Estimates, from a fitted model

Figure 3. Structure of Rb2Na4Fe2O5, whose ML-estimated heat conductivity is 1.40 W/(m K).
Cs3YbGe2O7 possesses an ML-estimated low-frequency dielectric constant of 11.1.
At room temperature the ML-estimated average atomic volume of Rb3B6BrO10 is approximately 13.62 Å^3.
Example 2.3. Na3F4 has an ML-estimated melting point of 711 kelvin.
Correction: the ML-estimated band gap of Cd3P1.98As0.02 is 0.73 eV.
<!-- Ba5TaN5 [C2/m, no. 12] ML-estimated energy gap: 1.10 eV -->
Parameter used for GeSiIr — ML-estimated Debye temperature θ_D: 293 K
ScNbH4O6 has an ML-estimated high-frequency permittivity of 4.0 at room temperature.
VCu2SbO7 — ML-estimated highest phonon frequency: 130 meV
At ambient conditions the ML-estimated lattice thermal conductivity of TiSeO is 3.79 W/m·K.
Regarding TlAsS, its ML-estimated highest phonon frequency is 350 cm⁻¹.
Ho9Sb5O5 is associated with an ML-estimated bandgap of 1.57 eV.
Quick answer: TmSeF has a room-temperature ML-estimated highest phonon frequency of 354 cm⁻¹.
Inset: RhGe3; ML-estimated ΔH_f = -0.25 eV per atom.
The standard ML-estimated fundamental band gap of AgYb(SO4)2 is 2.14 electron volts.
Quick answer: Fe2AgAuO4 has a room-temperature ML-estimated volume per atom of 12.10 Å³/atom.